Surrogate-model predictions

Formula & Symmetry & System & Theory & Remark & Result \\
\hline
monoclinic ZrO2 & - & 1NN complex of the Na_Zr substitutional defect with Ba occupying one Zr site & ML-predicted HSE06 & - & binding energy associated with Ba_Zr(+1) + Na_Zr(-1) → Ba_Zr–Na_Zr(0) 1.87 eV \\
ferroelectric orthorhombic HfO2 & - & lanthanum replacing a hafnium atom paired with a silicon atom occupying an oxygen site & ML-HSE06 & - & binding energy (positive if they attract) (Fermi level at the host's own trapped hole's level) 0.85 eV \\
SiGe, ordered as zinc blende (the real alloy is random) & - & substitutional Pd on the Si site immediately neighbouring H occupying one Si site & estimated HSE06 & shallow levels aren't counted & transition level above valence band (-1/-2) 0.63 eV \\
cubic Y2O3 & Ia-3 & C on Y's site next to N on O's site & ML-HSE06 & - & fixed-charge binding energy for C_Y(+1) + N_O(+3) → C_Y–N_O(+4) 2.41 eV \\
GaN & - & mobile interstitial Ta carrying total charge +4, wurtzite & estimated r2SCAN & - & rate-limiting migration barrier 1.61 eV \\
diamond cubic Si & Fd-3m & single Se atom replacing Si in the first coordination shell of interstitial Cr & estimated HSE06 & - & neutral-state association energy 0.98 eV \\
theta-Al2O3 & - & Hf_Al-Zn_Al complex & estimated HSE06 & shallow levels aren't counted & -1/-2 level relative to the VBM 6.19 eV \\
c-BN & - & B vacancy beside Sb on the B site & ML-estimated HSE06 & shallow levels aren't counted & -2/-3 thermodynamic level (from VBM) 5.56 eV \\
β-Ga2O3 & - & Fe interstitial paired with an extra, interstitial Li atom & surrogate HSE06 & shallow levels aren't counted & +3/+2 charge-state transition energy above the VBM 1.77 eV \\
ZnO & - & Ni in interstitial configuration carrying total charge +3, wurtzite & ML-r2SCAN & - & migration barrier 0.85 eV \\
rutile SnO2 & P42/mnm & Re_Sn substitution paired with Sb on the Sn site & ML-estimated HSE06 & shallow levels aren't counted & +3/+2 ionization level above the VBM 1.93 eV \\
2H-WSe2 & - & complex of a vacant W site and Ti substituting for W at nearest-neighbour separation & ML-predicted HSE06 & - & binding energy of the complex formed via Ti_W(0) + v_W(0) → Ti_W–v_W(0) 0.89 eV \\
germanium & - & Si on interstitial sites in the +2 charge state & surrogate r2SCAN & - & rate-limiting migration barrier 1.04 eV \\
wurtzite AlN & - & nearest-neighbour configuration of Lu at a site normally held by Al and B substituting for Al & surrogate HSE06 & shallow levels aren't counted & transition level for +1/0 relative to the VBM 0.84 eV \\
Hf0.5Zr0.5O2 in hafnia's polar orthorhombic form, with Hf and Zr in alternate (001) planes & - & Ba at a Zr site next to a Te_O substitution & ML-HSE06 & shallow levels aren't counted & 0/-2 level below the conduction band minimum 3.05 eV \\
rutile TiO2 & P42/mnm & Ga_Ti-Si_Ti complex & ML-HSE06 & - & energy gain upon Ga_Ti(-1) + Si_Ti(+1) → Ga_Ti–Si_Ti(0) 0.22 eV \\